At the ML-r2SCAN+rVV10 level, SrAcY2SbS7 (space group Cmcm) shows a transverse sound velocity of 2.57 km s⁻¹.
According to ML-r²SCAN, MgPt2Zn (space group P4/mmm) has a transverse sound velocity of 2.32 km s⁻¹.
According to ML-r²SCAN, Mg4AuCu5 (space group P4/mmm) has a transverse sound velocity of 2.30 km s⁻¹.
At the ML-r²SCAN level, LaPt2BiAs (space group P21/m) shows a transverse sound velocity of 1.53 km s⁻¹.
At the ML-r2SCAN+rVV10 level, C18H4F10N2O (space group P1) shows a transverse sound velocity of 1.73 km s⁻¹.
At the ML-r²SCAN level, RhIr2Sb4 (space group R-3m) shows a transverse sound velocity of 2.18 km s⁻¹.
According to ML-r²SCAN, PtCuAl (space group P-62m) has a transverse sound velocity of 2.14 km s⁻¹.
At the ML-r²SCAN level, Ti6AlP2 (space group P-62m) shows a transverse sound velocity of 4.26 km s⁻¹.
According to ML-r²SCAN, CaCu9Zn2 (space group Cmcm) has a transverse sound velocity of 2.33 km s⁻¹.
According to ML-r²SCAN, Cd2Cu(HSeO3)2(SeO3)2 (space group P-1) has a transverse sound velocity of 1.99 km s⁻¹.
At the ML-r2SCAN+rVV10 level, B13H40C13O2 (space group P-62m) shows a transverse sound velocity of 2.43 km s⁻¹.
According to ML-r²SCAN, CdGe(AsO4)2 (space group C2/m) has a transverse sound velocity of 3.14 km s⁻¹.